Calculated results with some random noise added

cuprite Cu2O, zinc diffusing interstitially, charge state 0; approximate r²SCAN; migration barrier (in all three dimensions) 0.97 eV
HfO2 (Pca21), Al on Hf's site next to N on O's site; approximate HSE; binding energy (positive if they attract) (Al_Hf(-1) + N_O(+2) → Al_Hf–N_O(+1)) 1.66 eV
ZnO (zinc oxide), zinc monovacancy neighboring an indium dopant on a zinc site; approximate HSE; binding energy (positive if they attract) (In_Zn(+1) + v_Zn(-1) → In_Zn–v_Zn(0)) 0.82 eV
ZnSe (zinc selenide), V_Zn-mediated Li_Zn diffusion, charge state -3; approximate r²SCAN (remark: The guest and the vacancy have formal charges of one sign, so they may repel, and be kept together only by the definition); migration barrier (in all three dimensions) 1.69 eV
diamond cubic Si (Fd-3m), B on Si's site next to interstitial Si; approximate HSE; transition level above valence band (+1/-1) 1.18 eV
rutile GeO2 (P4_2/mnm, no. 136), aluminum dopant on a germanium site neighboring an aluminum dopant on a germanium site; approximate HSE; transition level above valence band (0/-1) 0.78 eV
wurtzite BeO, iron diffusing interstitially, charge state 0, unpaired electrons: 2; approximate r²SCAN; migration barrier (within the (0 0 1) plane) 0.55 eV
MgO (magnesium oxide), oxygen monovacancy neighboring a fluorine dopant on an oxygen site; approximate HSE; transition level above valence band (+2/+1) 3.19 eV
low quartz (SiO2), carbon dopant on a silicon site neighboring an aluminum dopant on a silicon site; approximate HSE; binding energy (positive if they attract) (Al_Si(0) + C_Si(+1) → Al_Si–C_Si(+1)) 0.35 eV
C-type Sc2O3, scandium monovacancy neighboring a zirconium dopant on a scandium site; approximate HSE (remark: at or just beyond a band edge in HSE06); transition level below conduction band (-2/-4) -0.6 eV
CdTe (cadmium telluride), nitrogen diffusing interstitially, charge state 0, unpaired electrons: 1; approximate HSE (remark: The search reached its limit of time before it had tried every likely hop, so a lower path is likelier than usual); migration barrier (in all three dimensions) 1.14 eV
4H-SiC (P6_3mc, no. 186), carbon monovacancy neighboring a sulfur dopant on a carbon site; approximate HSE (remark: S_C–v_C(+4) may not be converged); transition level above valence band (+4/+3) 0.91 eV
ZnTe (zinc telluride), ruthenium diffusing interstitially, charge state 0, unpaired electrons: 2; approximate HSE (remark: The search reached its limit of time before it had tried every likely hop, so a lower path is likelier than usual); migration barrier (in all three dimensions) 1.08 eV
AlN (aluminum nitride), sulfur dopant on a nitrogen site neighboring a lithium dopant on an aluminum site; approximate HSE; binding energy (positive if they attract) (Li_Al(+1) + S_N(+1) → Li_Al–S_N(+2)) 1.05 eV
monoclinic ZrO2 (P2_1/c, no. 14), oxygen monovacancy neighboring an oxygen monovacancy; approximate HSE; binding energy (positive if they attract) (v_O(+2) + v_O(+2) → v_O–v_O(+4)) -1.25 eV
Ge (Fd-3m), N migration by the vacancy mechanism, diamond-cubic, on Ge's site, paired with a vacancy of Ge, charge -1; approximate r²SCAN (remark: At the lowest form or the saddle a carrier is only weakly bound, and spreads over much of the supercell); migration barrier (in all three dimensions) 2.4 eV
HfZrO4 (Pc), F on O's site next to La on Zr's site, an ordered alloy; approximate HSE (remark: F_O–La_Zr(-2) has rearranged away from the named sites; the host may rearrange around F_O–La_Zr(-2)); binding energy (positive if they attract) (F_O(-1) + La_Zr(-1) → F_O–La_Zr(-2)) 0.55 eV
GaN (gallium nitride), phosphorus dopant on a nitrogen site; approximate HSE; transition level above valence band (+1/0) -0.01 eV
α-Al2O3, interstitial hydrogen neighboring a germanium dopant on an aluminum site; approximate HSE; binding energy (positive if they attract) (Ge_Al(+1) + H_i(-1) → Ge_Al–H_i(0)) 1.72 eV
β-Si3N4, interstitial oxygen neighboring a phosphorus dopant on a silicon site; approximate HSE (remark: the host may rearrange around P_Si–O_i(-3)); transition level above valence band (-1/-3) 4.92 eV
zinc blende BAs, V_B-mediated Ga_B diffusion, charge state -3; approximate r²SCAN (remark: The r2SCAN search in 216 sites also met a path whose top is at only about 3.4 eV); migration barrier (in all three dimensions) 3.97 eV
BN (F-43m, no. 216), carbon dopant on a nitrogen site neighboring a carbon dopant on a boron site; approximate HSE; binding energy (positive if they attract) (C_B(+1) + C_N(0) → C_B–C_N(+1)) 1.36 eV
Y2O3 (Ia-3), Al migration by the interstitial mechanism, bixbyite, charge +3; approximate r²SCAN; migration barrier (in all three dimensions) 2.09 eV
2H-MoS2, rhenium dopant on a molybdenum site neighboring a nitrogen dopant on a sulfur site; approximate HSE (remark: the donor level of Re_Mo is probably too deep); binding energy (positive if they attract) (between neutral defects) 1.17 eV